Estimates for ideal, clean interfaces

ML-estimated r²SCAN+rVV10 gives cubic NdZn(100) with a cubic TbAs(100) overlayer a work of separation per unit area of 2.1 J/m2.

ML-estimated r²SCAN+rVV10 predicts that hexagonal CdS(10-10) with a cubic V3Sn(111) overlayer (remark: this method failed a lab check: work of separation) has a work of separation per unit area of 2 J/m2.

ML-estimated r²SCAN+rVV10 gives TiAl(101) on GaN(11−20) (wurtzite structure) (remark: this method failed its lab check) an interface separation energy of 2.69 J/m2.

ML-estimated r²SCAN+rVV10 gives cubic Lu2Ti2O7(110) with a cubic Mo3Si(110) overlayer (remark: this method failed a lab check: work of separation) a work of separation per unit area of 1.74 J/m2.

ML-estimated r²SCAN+rVV10 predicts that orthorhombic CaTiO3(100) with a monoclinic LaTaO4(001) overlayer has a work of separation per unit area of 1.18 J/m2.

ML-estimated r²SCAN+rVV10 predicts that orthorhombic ZrSi(010) with a hexagonal Pt2Ge(11-21) overlayer has a work of separation per unit area of 3.25 J/m2.

ML-estimated r²SCAN+rVV10 predicts that trigonal Sm2O2S(0001) with a cubic Fe(110) overlayer (remark: this method failed a lab check: work of separation) has a work of separation per unit area of 1.88 J/m2.

ML-estimated r²SCAN+rVV10 predicts that I4/mcm Hf2Ge(101) on P63/mmc Cr2AlC(10-10) has a work of separation per unit area of 2.62 J/m2.

ML-estimated r²SCAN+rVV10 gives tetragonal Ti3Ge(101) with a hexagonal ZrTe(10-11) overlayer a work of separation per unit area of 3 J/m2.

ML-estimated r²SCAN+rVV10 gives La(111) bonded to ZrO2(101) (tetragonal zirconia structure) (remark: this method failed a lab check: a work of adhesion's change between two substrates) an interface separation energy of 1.47 J/m2.

ML-estimated r²SCAN+rVV10 gives Cmc21 MoP2(010) on R-3c AlF3(01-12) (remark: this method failed a lab check: work of separation) a work of separation per unit area of 0.67 J/m2.

ML-estimated r²SCAN+rVV10 gives Pt(111) bonded to Si-terminated RuSi(111) (caesium chloride type) (remark: this method has passed no lab check, and failed one on pairs that react) an interface separation energy of 4.33 J/m2.

ML-estimated r²SCAN+rVV10 predicts that rhombohedral NiS(02-21) with a cubic BaMoO3(110) overlayer has a work of separation per unit area of 1.26 J/m2.

ML-estimated r²SCAN+rVV10 predicts that R-3m RbDyO2(10-14) on R-3m RbTmO2(10-14) has a work of separation per unit area of 1.5 J/m2.

ML-estimated r²SCAN+rVV10 predicts that orthorhombic OsSb2(010) with a rhombohedral Ba3As2O8(0001) overlayer has a work of separation per unit area of 0.33 J/m2.

ML-estimated r²SCAN+rVV10 predicts that orthorhombic Si2N2O(110) with a monoclinic Ta2O5(110) overlayer has a work of separation per unit area of 1.97 J/m2.

ML-estimated r²SCAN+rVV10 predicts that cubic InP(111)B with a hexagonal WC(10-10) overlayer (remark: this method failed a lab check: work of separation) has a work of separation per unit area of 1.94 J/m2.

ML-estimated r²SCAN+rVV10 predicts that orthorhombic BiF3(010) with a rhombohedral MgPdF6(11-20) overlayer has a work of separation per unit area of 0.64 J/m2.

ML-estimated r²SCAN+rVV10 gives rhombohedral MoB2(10-14) with a hexagonal TaB2(0001) overlayer a work of separation per unit area of 5.02 J/m2.

ML-estimated r²SCAN+rVV10 predicts that P4/mbm Ta3B2(100) on Pm-3m TaIr3(110) has a work of separation per unit area of 5.59 J/m2.

ML-estimated r²SCAN+rVV10 gives R-3m La2GeI2(0001) on F-43m GaAs(111)A a work of separation per unit area of 0.22 J/m2.

ML-estimated r²SCAN+rVV10 gives I41/amd YSi2(103) on Cmce P(010) (remark: this method failed a lab check: work of separation) a work of separation per unit area of 0.46 J/m2.

ML-estimated r²SCAN+rVV10 predicts that cubic V(110) with a hexagonal Zr5Al3C(10-11) overlayer has a work of separation per unit area of 3.79 J/m2.

ML-estimated r²SCAN+rVV10 predicts that R-3c Ti2O3(0001) on Fm-3m VH2(111) has a work of separation per unit area of 2.11 J/m2.